Estimated by a model fitted to DFT

Calculations on vanadium migration by the interstitial mechanism in TiO2 in P42/mnm (rutile, charge +2) with ML-DFT (r2SCAN) yield a migration barrier of 1.34 eV.
Calculations on substitutional Sc on the Ca sublattice diffusing with a Ca vacancy carrying total charge -1 in CaF2 (fluorite-type) with ML-estimated r2SCAN yield a diffusion barrier of 2.43 eV.
With estimated r2SCAN, we obtain for Ge(Nb) diffusing via V(Nb) in Nb in Im-3m (bcc) a hopping barrier for long-range diffusion of 1 eV.
Calculations on Ni substituting Al and migrating via a Al vacancy, q = -4 in Al2O3 (θ-phase) with estimated r2SCAN yield a hopping barrier for long-range diffusion of 2.28 eV.